Every entry in this file is a machine-learned estimate of what the listed functional would return, not a calculated or measured result. Some random noise has been added.

For TiN(110) covered first with 2.6 atoms/nm² of F and then with K(110) (remark: not checked against measurements), the work of separation (relaxed, with the impurity staying on whichever surface gives the lower energy) expected from surrogate r2SCAN meta-GGA is 1.0 J/m2.
At the surrogate r2SCAN meta-GGA level, the film-substrate work of separation (including relaxation, with the impurity remaining on the surface where it is more stable) for the In(101)/SrO(001) boundary decorated with a sheet density of 4.2e14 Al atoms per cm² (remark: not checked against measurements) is 0.8 J/m2.
Checked the surrogate r2SCAN+rVV10 relaxed work of separation for the NiAl(110)/TiB(210) interface after the addition of N at a coverage of 0.57 ML (remark: this method has passed no lab check, and failed one on pairs that react) and got 1.98 J/m2.
Estimated interfacial work of separation for an interface holding 9.1 atoms of B per square nanometre between Mo(110) and NaCl(110) (remark: this method failed a lab check: a work of adhesion's change between two substrates) (surrogate r2SCAN+rVV10): 0.54 J/m2.
